Task: estimate the ML-DFT-r2SCAN result for orthorhombic Y$_{2}$Rh$_{3}$Pd$_{2}$Ti$_{4}$ in Fmmm, #69.
Answer: elastic constant (C33) 209 GPa

Q: What does ML-DFT-r2SCAN give for NaCdAsO4 in Cmcm?
A: The elastic constant (C33) is 196 GPa.

Q: What does ML-DFT-r2SCAN give for tetragonal BaRuAl$_{3}$ in P4mm, #99?
A: The elastic constant (C33) is 79 GPa.

Task: estimate the ML-DFT-r2SCAN result for tetragonal Zn$_{4}$Si in I4/m, #87.
Answer: elastic constant (C33) 116 GPa

Q: What does ML-r2SCAN+U give for Ba2CoPbO6 in P4/mmm, No. 123?
A: The elastic constant (C33) is 231 GPa.

Task: estimate the ML-DFT-r2SCAN result for Zr2CrNi3 in R-3m.
Answer: elastic constant (C33) 266 GPa

Q: What does ML-r2SCAN+U give for trigonal La$_{3}$Al$_{2}$BiO$_{9}$ in P-3m1, #164?
A: The elastic constant (C33) is 332 GPa.

Task: estimate the ML-r2SCAN+U result for trigonal NiIr$_{2}$F$_{9}$ in P321, #150.
Answer: elastic constant (C33) 84 GPa

Task: estimate the ML-DFT-r2SCAN result for LiHf2Zn3 in P4/mmm.
Answer: elastic constant (C33) 106 GPa

Q: What does ML-DFT-r2SCAN give for tetragonal LaRhSi$_{3}$ in I4mm, #107?
A: The elastic constant (C33) is 213 GPa.

Q: What does ML-DFT-r2SCAN give for tetragonal TiMn$_{2}$Rh in P4/mmm, #123?
A: The elastic constant (C33) is 195 GPa.

Q: What does ML-DFT-r2SCAN give for Na4OF2 in C2/m?
A: The elastic constant (C33) is 77 GPa.

Q: What does ML-DFT-r2SCAN give for rhombohedral FeAu$_{3}$F$_{12}$ in R-3c, #167?
A: The elastic constant (C33) is 63 GPa.

Task: estimate the ML-DFT-r2SCAN result for Dy3Bi2Se7 in C2/m.
Answer: elastic constant (C33) 75 GPa

Q: What does ML-r2SCAN+U give for tetragonal GaAsTeO$_{6}$ in P4$_{2}$nm, #102?
A: The elastic constant (C33) is 405 GPa.

Task: estimate the ML-DFT-r2SCAN result for Ca3CoN3 in P63/m.
Answer: elastic constant (C33) 173 GPa

Q: What does ML-DFT-r2SCAN give for Rh7ZnBi2 in I4/mmm?
A: The elastic constant (C33) is 200 GPa.

Q: What does ML-DFT-r2SCAN give for Mn3C7 in C2/m?
A: The elastic constant (C33) is 456 GPa.

Q: What does ML-r2SCAN+rVV10 give for monoclinic Bi$_{3}$S$_{4}$ in C2/m, #12?
A: The elastic constant (C33) is 57 GPa.

Task: estimate the ML-DFT-r2SCAN result for hexagonal TaRhV in P-62m, #189.
Answer: elastic constant (C33) 349 GPa

Q: What does ML-DFT-r2SCAN give for hexagonal La$_{2}$CoAgGe$_{2}$ in P-6m2, #187?
A: The elastic constant (C33) is 104 GPa.

Q: What does ML-r2SCAN+rVV10 give for rhombohedral SrCd$_{3}$Ag$_{4}$Bi$_{4}$ in R-3m, #166?
A: The elastic constant (C33) is 75 GPa.

Q: What does ML-DFT-r2SCAN give for rhombohedral Hf$_{3}$Rh$_{4}$Ir in R-3m, #166?
A: The elastic constant (C33) is 335 GPa.

Q: What does ML-DFT-r2SCAN give for tetragonal Nb$_{4}$Ir$_{5}$Sb$_{5}$ in I-4, #82?
A: The elastic constant (C33) is 250 GPa.